ML-r2SCAN and r2SCAN+rVV10 gives monoclinic TcO₃Cl [P2₁/c] an εs of 5.79.

ML-r²SCAN gives the (001) surface plane of monoclinic Y₂MgPtO₆ [P2₁/c] (from the bulk band edges) a valence band maximum below the vacuum level of 4.21 eV.

ML-HSE06 predicts that cubic Ac₂CrSbO₆ [Fm3̄m] has a high-frequency dielectric constant of 5.30.

ML-r²SCAN gives Pd3In on amorphous Al2O3 (remark: a learned potential made the glass) an unrelaxed W_sep of 0.85 J/m^2.

ML-r2SCAN+rVV10 with HSE06 band edges predicts that Tl(0001) on Si3N4(0001) (α-silicon nitride structure) has a φBn of 3.87 eV.

ML-r²SCAN predicts that an isolated Mg solute atom in hexagonal elemental ruthenium [P6₃/mmc] has a solution energy relative to the elemental solute of 0.97 eV.

ML-r2SCAN+rVV10 with HSE06 band edges predicts that CuGaS₂(110) contacted by Pt₂B(0001) (remark: this method failed a lab check) has a φBn of 1.10 eV.

ML-HSE06+SOC predicts that the InₓGa₁₋ₓAs (x = 0.8125)/GaAs₁₋ₓSbₓ (x = 0.8125) heterojunction, strained to InAs (001) (remark: this method failed a lab check) has an Ev(first layer) - Ev(second layer) of -0.48 eV.